Output of a DFT surrogate for real and hypothetical materials.

Calculations on hexagonal scandium titanium gallium silicide (Sc5Ti2Ga3Si5) in P63/mcm, No. 193 with ML-r²SCAN yield a resistivity times mean free path of 23.1 ×10⁻¹⁶ Ω m².